A fitted model's guesses for real and hypothetical materials (not first-principles results)

Within ML-r2SCAN meta-GGA, Ag2ScNi2S6 in P-1 is found to have a formation energy from the elements of -0.63 eV atom⁻¹.
Within ML-r2SCAN+rVV10, the Ag(100)/1L PtS2 contact is found to have a work of separation without relaxation of 0.91 J m⁻².